Surrogate-model predictions

With ML-estimated r2SCAN, we obtain for Cl substituting N and migrating via a N vacancy [+1] in GaN (wurtzite) a long-range migration barrier of 4.37 eV. Calculations on interstitially diffusing W in charge state 0 in zinc-blende AlAs with ML-predicted HSE06 yield a long-range migration barrier of 1.8 eV. With ML-r2SCAN, we obtain for N in interstitial configuration in charge state -2 in zinc-blende CdTe a hopping barrier for long-range diffusion of 1.04 eV. Calculations on migration of interstitial aluminum in ZnS (F-43m) (zinc-blende, charge -1) with ML-estimated HSE06 yield a migration enthalpy of 1 eV.